Crystal, Space group, Functional, E_f [eV per atom]
triclinic C₇H₁₂O₁₀PbS, "P-1, no. 2", ML-HSE, -0.77